Rough figures, taken from calculations and perturbed at random

Q: What does approximate HSE06 hybrid DFT give for C on Si's site next to Sn on Si's site in α-quartz SiO2 (P3221)?
A: The binding energy (positive if they attract) (C_Si(0) + Sn_Si(0) → C_Si–Sn_Si(0)) is 0.35 eV.

Task: estimate the approximate HSE06 hybrid DFT result for the C_Al-Cl_O associate in α-aluminium oxide (#167) (remark: a lower state of C_Al–Cl_O(+3) may be missing; C_Al–Cl_O can rearrange into a lower defect).
Answer: binding energy (positive if they attract) (C_Al(+2) + Cl_O(+1) → C_Al–Cl_O(+3)) 0.68 eV

Task: estimate the approximate HSE06 hybrid DFT result for the Ca_Ga-Zr_Ga associate in monoclinic gallia.
Answer: binding energy (positive if they attract) (between neutral defects) 4.22 eV

Task: estimate the approximate HSE06 hybrid DFT result for the Mn_Ga-Sn_Ga associate in wurtzite gallium(III) nitride.
Answer: binding energy (positive if they attract) (Mn_Ga(-1) + Sn_Ga(+1) → Mn_Ga–Sn_Ga(0)) 0.2 eV

Q: What does approximate HSE06 hybrid DFT give for the Mg_Ga-V_As associate in cubic gallium(III) arsenide (remark: v_As can rearrange into a lower defect)?
A: The binding energy (positive if they attract) (Fermi level at the conduction band's bottom) is -0.02 eV.

Task: estimate the approximate HSE06 hybrid DFT result for the Ca_La-V_La associate in rhombohedral lanthanum aluminum oxide (remark: the host may rearrange around Ca_La–v_La(0)).
Answer: binding energy (positive if they attract) (Ca_La(0) + v_La(0) → Ca_La–v_La(0)) 1.2 eV

Task: estimate the approximate HSE06 hybrid DFT result for the B_N-H_i associate in hexagonal boron nitride.
Answer: binding energy (positive if they attract) (Fermi level at the conduction band's bottom) -0.13 eV

Task: estimate the approximate HSE06 hybrid DFT result for the Bi_Ge-V_Ge associate in diamond-cubic germanium (#227).
Answer: binding energy (positive if they attract) (Bi_Ge(+1) + v_Ge(-3) → Bi_Ge–v_Ge(-2)) 1.71 eV

Q: What does approximate HSE06 hybrid DFT give for a defect pair of a Si-on-C antisite and vanadium incorporated on the Si sublattice in 4H-silicon carbide?
A: The binding energy (positive if they attract) (Si_C(0) + vanadium_Si(0) → Si_C–vanadium_Si(0)) is 0.47 eV.

Q: What does approximate HSE06 hybrid DFT give for the Ba_Hf-La_Hf associate in monoclinic hafnium dioxide (#14) (remark: the host may rearrange around Ba_Hf–La_Hf(0); the host may rearrange around Ba_Hf(0))?
A: The binding energy (positive if they attract) (between neutral defects) is 0.83 eV.

Q: What does approximate HSE06 hybrid DFT give for interstitial F next to interstitial F in monoclinic ZrO2 (P21/c) (remark: F_i can rearrange into a lower defect)?
A: The binding energy (positive if they attract) (Fermi level at the conduction band's bottom) is -0.19 eV.

Q: What does approximate HSE06 hybrid DFT give for the Mg_C-Sn_C associate in diamond (carbon)?
A: The binding energy (positive if they attract) (between neutral defects) is 5.54 eV.